These calculated values have been blurred a little, so none is exact

Calculations on Ge hopping between interstitial positions in diamond-cubic Si (Fd3̄m) (neutral) with approximate DFT (r2SCAN) yield an energy barrier for three-dimensional migration of 0.49 eV. With approximate DFT (r2SCAN), we obtain for C hopping between interstitial positions in β-Si₃N₄ (P6₃/m) (-2 charge state) an E_m along [0 0 1] of 2.01 eV.